# Surrogate-model predictions for real and hypothetical materials (not first-principles results)

At the ML-hybrid DFT (HSE06) level, a-Ta0.42Al0.34Si0.24O1.085N0.637 (remark: a learned potential made the glass) shows an estimated band gap (tail states included) of 3.4 eV. According to ML-DFT (PBEsol), the (01-15) face of intermetallic LaPd4Cu2Al (R-3m) has an electron work function of 3.9 eV. At the ML-DFT (r2SCAN) level, Dy8Al3ZnIr9Rh3 (P-3m1) shows a ħω_p of 3.1 eV. At the ML-DFT (r2SCAN) level, a Vac(N)^{0} center in Li2MgTiZrN4 (P21/m) (N-rich) shows a formation energy of 3.4 eV. According to ML-r2SCAN+rVV10, B17H11N5O2 (P-1) has an effective mass of electrons of 6 m0. According to ML-r2SCAN+rVV10 with HSE06 band edges, a C(Sb) center in gallium aluminum antimonide (GaAlSb2) (I-42d) (remark: further charges may be stable) has a transition level ε(0/1-) measured from the VBM of 0.0 eV. At the ML-DFT (PBEsol) level, LiY9Cd3SbPdRu7 (P4/mmm) shows a bulk elastic modulus of 99 GPa. According to an ML model of the study of a defect (r2SCAN, against HSE06's band edges), a Sc(O) center in Y3InO5S (R3m) (remark: further charges may be stable) has a defect formation energy E_f (EF at midgap, most favorable chemical potentials) of 5.2 eV.